These calculated values have been blurred a little, so none is exact.

We consider Ge on (001) Si with Bi substitution for either Ge or Si at the interface (1.69·10¹⁴ at./cm²), for which the approximate HSE06 segregation energy (from the interior of Ge) is -0.09 eV.
Approximate r²SCAN segregation energy (from the interior of In0.5Ga0.5P) for carbon substituted for arsenic or phosphorus at the interface between In0.5Ga0.5P and the GaAs(001) substrate (1.56·10¹⁴ at./cm²): about -0.2 eV.
The predicted segregation energy (from the interior of Si) for Ge on (110) Si with Se substitution for either Ge or Si at the interface (0.8·10¹⁴ at./cm²), using approximate r²SCAN, is about -0.10 eV.
The entry for Ga in place of Ge or Si at the interface of Si0.5Ge0.5 on Ge(001) (0.78×10¹⁴ per cm²) (remark: the alloy is an ordered stand-in) records the approximate r²SCAN segregation energy (from the interior of Si0.5Ge0.5) as -0.18 eV.
At the approximate HSE06 level, the segregation energy (from the interior of Al0.25Ga0.75N) for tin substituted for aluminum or gallium at the interface between Al0.25Ga0.75N and the GaN(0001) substrate (2.85·10¹⁴ at./cm²) is about -0.1 eV.
With approximate r²SCAN, the segregation energy (from the interior of InP) for antimony substituted for arsenic or phosphorus at the interface between In0.5Al0.5As and the InP(001) substrate (1.43·10¹⁴ at./cm²) is about -0.04 eV.
The approximate HSE06 value of the segregation energy (from the interior of GaSb) for the InAs/GaSb(001) heterojunction with an interfacial Zn_Ga defect (1.33·10¹⁴ at./cm²) is 0.0 eV.
For the segregation energy (from the interior of Si0.5Ge0.5) of substitutional N on Ge or Si sites at the Si0.5Ge0.5/Si(110) interface (1.19·10¹⁴ at./cm²) (remark: another sort of site lies lower; the alloy is an ordered stand-in), approximate r²SCAN yields -0.07 eV.
Question: For B_Ge or B_Si at the Ge/Si0.25Ge0.75(001) heterointerface (1.59·10¹⁴ at./cm²) (remark: the alloy is an ordered stand-in), what is the segregation energy (from the interior of Ge) in approximate r²SCAN? Answer: -0.04 eV.
For substitutional Be on Ge or Si sites at the Si0.75Ge0.25/Si(110) interface (1.19·10¹⁴ at./cm²) (remark: the alloy is an ordered stand-in), we find the approximate HSE06 segregation energy (from the interior of Si) to be -0.26 eV.
Property: segregation energy (from the interior of Ge); system: C in place of Ge at the interface of GaAs on Ge(110) (1.46×10¹⁴ per cm²); approximate HSE06 value: about -0.2 eV.
Next is substitutional B on Ge or Si sites at the Si0.75Ge0.25/Si(001) interface (1.69·10¹⁴ at./cm²) (remark: the alloy is an ordered stand-in), where approximate HSE06 puts the segregation energy (from the interior of Si) at about -0.18 eV.
